monoclinic CuSnGeF6 (P2_1)
functional: ML-r²SCAN+U+rVV10
hole mass: 8.0 m_e